C₁₃H₁₀ClNO in P1̄, (010) face by ML-r2SCAN+rVV10 -> valence band maximum below the vacuum level 5.29 eV
C9H10O4 in P1, neutral O vacancy, O-rich by ML-r2SCAN meta-GGA -> ΔEf 2.33 eV